ScAu on top of AlGaN2(0001)
functional: ML-r2SCAN
interface energy E_int: 0.03 J/m²

Mo2N on top of BP(001)
functional: ML-r2SCAN
interface energy E_int: 1.20 J/m²

CoSi on top of InGaP2(110)
functional: ML-r2SCAN
interface energy E_int: 1.70 J/m²

ZrCr2 on top of AlSb(001)
functional: ML-r2SCAN
interface energy E_int: 0.36 J/m²

ErAu2 on c-BN(110)
functional: ML-r2SCAN
interface energy E_int: 3.25 J/m²

V3Pd on CdZnTe2(110)
functional: ML-r2SCAN
interface energy E_int: 1.04 J/m²

Co2Si on top of GaN(10-10)
functional: ML-r2SCAN
interface energy E_int: 2.20 J/m²

TaSi2 on InP(110)
functional: ML-r2SCAN
interface energy E_int: 1.56 J/m²

Ti4P3 on top of Si(001)
functional: ML-r2SCAN
interface energy E_int: 1.34 J/m²

NbPt2 on top of CdSe(10-10)
functional: ML-r2SCAN
interface energy E_int: 1.25 J/m²

ZrRh3 on top of InAlP2(110)
functional: ML-r2SCAN
interface energy E_int: -0.20 J/m²

TiS on top of ZnSe(001)
functional: ML-r2SCAN
interface energy E_int: 0.33 J/m²